Calculated results with some random noise added

monoclinic HfO2 in P21/c, Mg on Hf's site next to Y on Hf's site by approximate HSE06 (remark: the host may rearrange around Mg_Hf–Y_Hf(+2); the host may rearrange around Mg_Hf–Y_Hf(+1)) -> ε(+2/+1) above the valence band maximum 0.08 eV